Crystal	Method	Interface energy [J/m²]
ScRu/ZnO(000-1) interface	ML-DFT (r2SCAN)	-3.05